Approximate values: calculated results with some random noise added.

System: the complex formed by a substitutional Cl impurity at the O site and a substitutional Sc impurity at the Zr site (Cl_O–Sc_Zr) in baddeleyite (ZrO₂); functional: approximate PBE0; charge-state transition level (0/−) referenced to the VBM: 5.44 eV.
In this work, the charge-state transition level (0/−) referenced to the VBM for In on Si's site next to interstitial Ni in diamond cubic Si (Fd-3m) at the approximate HSE06 level is 0.99 eV.
The charge-state transition level (+/−) referenced to the VBM that approximate r2SCAN assigns to the complex formed by a substitutional C impurity at the O site and the Ga self-interstitial (C_O–Gaᵢ) in monoclinic Ga₂O₃ (remark: at or just beyond a band edge in HSE06) is about 3.8 eV.
The approximate r2SCAN value of the charge-state transition level (0/2−) referenced to the VBM for the complex formed by a substitutional B impurity at the Si site and H in an interstitial position (B_Si–Hᵢ) in β-Si₃N₄ (P6₃/m) is about 3.30 eV.
